Formula & Symmetry & Case & Theory & E$_{form}$ [eV] \\
\hline
Ti$_{2}$Pd$_{5}$Ir$_{5}$ intermetallic & C2/m & neutral vacancy on the Pd sublattice (V$_{Pd}$), in the palladium-rich limit & ML-DFT (r2SCAN) & 1.47 \\